According to ML-DFT-PBEsol, La2In2FeNiGe8Pt6 (Cmmm, No. 65) has a ρ of 10.8 g/cm3.
At the ML-r2SCAN+U level, Mn2CoAc3O9 (P-3m1, No. 164) shows a ρ of 9.00 g/cm3.
At the ML-DFT (r2SCAN) level, SrMg2GaGe (I4mm) shows a ρ of 3.94 g/cm3.
According to ML-DFT (r2SCAN), RhPt2CdLiSr2 (P4/mmm, No. 123) has a ρ of 8.78 g/cm3.
At the ML-r2SCAN+rVV10 level, Ag2Ca5As2S (C2/m, No. 12) shows a ρ of 3.88 g/cm3.
According to ML-DFT (r2SCAN), Y6GaP2Se3 (C2/m) has a ρ of 5.19 g/cm3.
At the ML-DFT (r2SCAN) level, Mn2SrSi2 (P21/m, No. 11) shows a ρ of 4.37 g/cm3.
At the ML-DFT (r2SCAN) level, TaCoSi4Ni14 (C2/m) shows a ρ of 8.98 g/cm3.